Rough figures, taken from calculations and perturbed at random

Within approximate hybrid DFT (HSE06), Hf on Ga's site next to N on O's site in beta-Ga2O3 in C2/m is found to have an E_bind (Hf_Ga[+1] + N_O[+2] ⇌ (Hf_Ga-N_O)[+3], > 0 is attractive) of -1.08 eV.
Within approximate hybrid DFT (HSE06), Li on Ga's site next to Sc on Ga's site in wurtzite GaN in P63mc is found to have a charge-state transition level (+1/0) referenced to the VBM of 0.05 eV.
Interstitial H adjacent to a Ta atom occupying a Hf lattice site in orthorhombic hafnium oxide (HfO2) in Pca2_1 was studied in approximate hybrid DFT (HSE06), where its E_bind (neutral pair from neutral constituents, > 0 is attractive) equals 2.78 eV.
Within approximate hybrid DFT (HSE06), an oxygen divacancy in monoclinic zirconia in P2_1/c is found to have a charge-state transition level (+4/+3) referenced to the VBM of 3.4 eV.
A Zr monovacancy adjacent to a Ta atom occupying a Hf lattice site in monoclinic ordered Hf0.5Zr0.5O2 in Pc (alloy in an ordered configuration) was studied in approximate hybrid DFT (HSE06) (remark: Ta_Hf–v_Zr can rearrange into a lower defect; v_Zr can rearrange into a lower defect), where its E_bind (Ta_Hf[+1] + V_Zr[-4] ⇌ (Ta_Hf-V_Zr)[-3], > 0 is attractive) equals 0.97 eV.
Within approximate hybrid DFT (HSE06), interstitial N adjacent to a P atom occupying a Si lattice site in 4H-silicon carbide (remark: N_i can rearrange into a lower defect) is found to have an E_bind (neutral pair from neutral constituents, > 0 is attractive) of 2 eV.
Interstitial F adjacent to substitutional Bi in c-silicon was studied in approximate hybrid DFT (HSE06), where its E_bind (Bi_Si[+1] + F_i[-1] ⇌ (Bi_Si-F_i)[0], > 0 is attractive) equals 1.03 eV.